ML-r²SCAN+rVV10 gives KErS2(0001) with a Ge(100) overlayer (remark: this method failed a lab check) a work of separation of 0.4 J m-2.
ML-r²SCAN+rVV10 predicts that ThRh3(111) with a TiSi2(001) (Fddd) overlayer (remark: this method failed a lab check) has a work of separation of 4.3 J m-2.
ML-r²SCAN+rVV10 gives Pbcn Mo2C(101) on P-4m2 AlInP2(001) [zincblende (100)] (remark: this method failed a lab check) a work of separation of 2.7 J m-2.
ML-r²SCAN+rVV10 gives CuSbS2(001) with a WN(0001) overlayer (remark: this method failed a lab check) a work of separation of 3.0 J m-2.
ML-r²SCAN+rVV10 predicts that Si(110) with a SrTiO3(100) overlayer, lattice match 3 (remark: this method failed a lab check) has a work of separation of 1.5 J m-2.
ML-r²SCAN+rVV10 gives Im-3m Li(110) on P6222 NbGe2(0001) (remark: this method failed a lab check) a work of separation of 2.0 J m-2.
ML-r²SCAN+rVV10 gives Ti3AlC2(0001) with a Cu(111) overlayer (remark: this method failed a lab check) a work of separation of 4.2 J m-2.
ML-r²SCAN+rVV10 predicts that Ni2Si(100) with a Nb2C(100) overlayer (remark: this method failed a lab check) has a work of separation of 4.7 J m-2.